Rough figures, taken from calculations and perturbed at random.

If you need the (0/-) level relative to the valence band maximum for C on Si's site next to Sn on Si's site in α-quartz SiO2 (P3221) (remark: the host may rearrange around C_Si–Sn_Si(-1)), approximate HSE06 gives 5.4 eV.
The approximate HSE06 value of the (2-/3-) level relative to the valence band maximum for Vac_O-Vac_Al in theta-Al2O3 (C2/m) is about 5.33 eV.
The value we adopt for the approximate HSE06 (2+/+) level relative to the valence band maximum of Ti_Hf-Si_Hf in ferroelectric orthorhombic HfO2 (remark: the host may rearrange around Si_Hf–Ti_Hf(+2)) is about 0.93 eV.
We consider Sn_Zn-Mg_Zn in zincite (ZnO), for which the approximate r²SCAN (2+/+) level relative to the valence band maximum is 1.05 eV.
